Surrogate-model predictions

ML-estimated r2SCAN+rVV10 gives Cd (0001) covered by ThN (111) a W_sep of 1.95 J/m². ML-estimated r2SCAN+rVV10 gives Cmcm YGe(010) on P42/mnm RuO2(101) a W_sep of 3 J/m². ML-estimated r2SCAN+rVV10 gives CuAu (001) covered by ScPt3 (111) a W_sep of 3.63 J/m². ML-estimated r2SCAN+rVV10 gives TlBr (110) covered by trigonal SiO2 (10-10) a W_sep of 1.46 J/m². ML-estimated r2SCAN+rVV10 predicts that LuRh2 (110) covered by YMg (110) has a W_sep of 3.56 J/m². ML-estimated r2SCAN+rVV10 gives Sb (01-15) covered by Cu6Sn5 (110) a W_sep of 1.01 J/m². ML-estimated r2SCAN+rVV10 gives Mo2GaC (0001) covered by Zr2Si (211) a W_sep of 4.7 J/m². ML-estimated r2SCAN+rVV10 gives Fe4N (110) covered by Hf (10-11) a W_sep of 3.99 J/m². ML-estimated r2SCAN+rVV10 gives LaGa2 (0001) covered by LiPd (10-11) a W_sep of 2.44 J/m². ML-estimated r2SCAN+rVV10 gives Ge (111) covered by BaS3 (100) a W_sep of 1.19 J/m². ML-estimated r2SCAN+rVV10 gives hexagonal GaN (11-20) covered by CoGa (110) (remark: this method failed a lab check: work of separation) a W_sep of 1.55 J/m². ML-estimated r2SCAN+rVV10 predicts that LuPd (100) covered by AlB2-type YSi2 (11-20) has a W_sep of 2.55 J/m². ML-estimated r2SCAN+rVV10 gives Pa-3 PdSb2(111) on Fd-3m Pd13Te3(111) a W_sep of 3.04 J/m². ML-estimated r2SCAN+rVV10 gives Fd-3m YNi2(111) on Pm-3m AuZn(111) a W_sep of 3.37 J/m². ML-estimated r2SCAN+rVV10 predicts that a film of Ga (010) on B-ended aluminium diboride-type YB2 (0001) (remark: this method has passed no lab check, and failed one on pairs that react) has a W_sep of 3.22 J/m². ML-estimated r2SCAN+rVV10 predicts that Im-3m Li(111) on P63mc Ru7B3(0001) has a W_sep of 3.3 J/m². ML-estimated r2SCAN+rVV10 gives P63/mmc Sr(10-10) on P42/mnm RuIn3(001) (remark: this method failed a lab check: work of separation) a W_sep of 1.76 J/m². ML-estimated r2SCAN+rVV10 gives CaZnF4 (001) covered by ferroelectric orthorhombic HfO2 (100) a W_sep of 2.28 J/m². ML-estimated r2SCAN+rVV10 gives LaMg3 (111) covered by Pt2B (0001) a W_sep of 3.32 J/m². ML-estimated r2SCAN+rVV10 predicts that LiF (100) covered by Sr3P4 (110) has a W_sep of 0.42 J/m². ML-estimated r2SCAN+rVV10 predicts that YPd3 (100) covered by SrTl (111) has a W_sep of 2.55 J/m². ML-estimated r2SCAN+rVV10 predicts that Im-3m Mo(110) on Pm-3m CoGa(110) has a W_sep of 4.47 J/m². ML-estimated r2SCAN+rVV10 gives MgCu2 (110) covered by LiPd (10-11) a W_sep of 2.47 J/m². ML-estimated r2SCAN+rVV10 predicts that TaB (010) covered by Y2BiO2 (101) has a W_sep of 2.32 J/m².